Estimates, from a fitted model

Columns: ML-estimated E_g [electron volts]; ML-estimated bulk modulus [gigapascals]
P2Mo(PbS2)6 | 1.85, 32
CrAsSO | 1.33, 46
Ce$_2$Cd$_3$P$_4$ | 0.85, 66
K0.8Rb0.2Be2BO3F2 | 8.43, 45
Fe2Mn2Na2O7 | 1.46, 100
H$_8$GaO$_2$S$_2$N$_4$Br | 4.19, 17
GeGa$_2$Te$_4$ | 0.77, 27
Ba$_3$ClP$_3$S$_{10}$ | 3.58, 28
Hf$_9$Co$_3$S$_6$N$_{10}$ | 1.78, 170
CaKF$_3$ | 10.86, 50
Sn$_{0.44}$Ca$_{0.56}$Se | 1.15, 46
Na$_{0.49}$K$_{0.51}$Ag$_2$PSe$_4$ | 2.17, 35
Pb0.49Sn0.51Se | 0.23, 48
La$_6$Cd$_5$Sb$_4$O$_{24}$ | 3.61, 140
CuBiO$_{0.04}$S$_{0.96}$Cl$_2$ | 1.27, 44
FeCuGeO$_4$ | 1.90, 150
In2GeTe | 0.37, 46
La$_2$CoPtS$_6$ | 0.73, 80
Ga(BrO$_3$)$_3$ | 4.85, 26
Al$_3$V$_{0.96}$Sb$_{0.04}$O$_7$ [P-1] | 3.56, 130
CeSmS$_3$ | 1.31, 80
LiV$_{0.92}$Cr$_{0.08}$S$_2$ | 0.73, 69
EuTaS3 | 0.62, 69
NdN$_{0.99}$O$_{0.01}$ | 1.36, 150